According to ML-r2SCAN, IrY2C2 (space group I4/mmm, tetragonal) has a Poisson ratio of 0.29.
At the ML-HSE06 level, SnZnF4 (space group Cmmm, orthorhombic) shows a birefringence of 0.05.
According to ML-r²SCAN with HSE06 band edges, a F interstitial in SnBa3F10 (space group Cmcm, orthorhombic) (in the growth that favours it most) (remark: further charges may be stable) has a formation energy with Fermi level at valence band top (charge -1) of 3.6 eV.
At the ML-r²SCAN shifted to the HSE06 gap level, RbKAgO(NO3) (space group P4) shows a direct absorption at 589 nm of 0 per μm.
According to ML-r2SCAN, SrPdZr11 (space group C2/m) has a permittivity at 633 nm (ε1) of -5.
At the ML-r²SCAN+rVV10 and r²SCAN level, SrY2O4 (space group C2/m) shows a highest polar longitudinal frequency of 633 cm-1.
At the ML-r²SCAN+rVV10 and r²SCAN level, AlMg2CeLi2NaS7 (space group P21/m, monoclinic) shows a mean longitudinal polar phonon of 41 meV.
According to ML-r²SCAN+rVV10, N9H7AsO4 (space group P-1, triclinic) has a hole density of states mass of 10 m_e.
According to ML-r2SCAN, HfZrRh2Ge2 (space group R3m) (at 300 K) has a frequency below which heat is carried (50%) of 66 cm-1.
At the ML-r2SCAN level, CuCoEr6 (space group I4/mmm, tetragonal) shows a colour CIELAB (L*) of 76.
According to ML-r²SCAN+U, Ti3FeHf2O11 (space group P-1, triclinic) has a log moment slope with log volume of 0.1.
At the ML-r2SCAN level, Pt2Ir3Ni3Yb2Sr2 (space group R3, rhombohedral) shows an interband ε2 (2 eV) of 23.
At the ML-r2SCAN level, Ag3Ga2Mg2 (space group C2/c) shows a lowest plasmon of 11 eV.
At the ML-r²SCAN+rVV10 shifted to the HSE06 gap level, TiCu2Rb2Te4 (space group C222, orthorhombic) shows a refractive index at long wavelengths of 2.7.
According to ML-r2SCAN, Rh7FeGa4Ti20 (space group P-4m2, tetragonal) has an interband ε2 (1.25 eV) of 39.
At the ML-r²SCAN+rVV10 shifted to the HSE06 gap level, C10H5Cl2FO2 (space group P4/mmm, tetragonal) shows a birefringence at long wavelengths of 0.4.